Estimated by a model fitted to DFT

Q: What does ML-predicted HSE06 hybrid DFT give for the Li-B pair (Li(i)–B(Si)) in diamond cubic Si (#227)?
A: The binding energy (positive if they attract) (Fermi level at the valence band's top) is 0.34 eV.